Estimated by a model fitted to DFT

## Si-terminated Ti₃SiC₂(0001)–Tl(0001) interface
ML-predicted r2SCAN+rVV10 results
remark: this method has passed no lab check, and failed one on pairs that react
interfacial work of separation: 1.31 J/m2

## Cu(100)/Th₃N₄(0001)
ML-predicted r2SCAN+rVV10 results
remark: this method failed a lab check: work of separation
interfacial work of separation: 1.73 J/m2

## N-terminated Ti₃AlN(001)–CuZn(110) interface
ML-predicted r2SCAN+rVV10 results
remark: this method has passed no lab check, and failed one on pairs that react
interfacial work of separation: 2.38 J/m2

## Nb(110)/Pt₃Si(101̄)
ML-predicted r2SCAN+rVV10 results
interfacial work of separation: 4.26 J/m2

## Ti₅Si₃(0001)/TbHg(100)
ML-predicted r2SCAN+rVV10 results
interfacial work of separation: 3.02 J/m2

## PdHg(111)/Pt₃Si(111̄)
ML-predicted r2SCAN+rVV10 results
interfacial work of separation: 2.71 J/m2

## V₃Sb(111)/Pt₆Si₅(001)
ML-predicted r2SCAN+rVV10 results
interfacial work of separation: 4.22 J/m2

## OsO₂(110)–Ga(010) interface
ML-predicted r2SCAN+rVV10 results
remark: this method has passed no lab check, and failed one on pairs that react
interfacial work of separation: 2.39 J/m2

## TaSb₂(201̄)/ErMg(110)
ML-predicted r2SCAN+rVV10 results
interfacial work of separation: 2.25 J/m2

## Ag₃Sn(021)/Ni(100)
ML-predicted r2SCAN+rVV10 results
interfacial work of separation: 3.12 J/m2

## TaAs(001)/TaSe₃(001)
ML-predicted r2SCAN+rVV10 results
interfacial work of separation: 2.47 J/m2

## Au(100)/LaPb₃(110)
ML-predicted r2SCAN+rVV10 results
interfacial work of separation: 2.01 J/m2